Q: What does ML-HSE06 give for cubic Cs2KYH6 (space group Fm-3m)?
A: The predicted band gap is 3.93 eV.

Task: estimate the ML-HSE06 result for Ce2SnO2S2 (space group C2/m).
Answer: predicted band gap 1.90 eV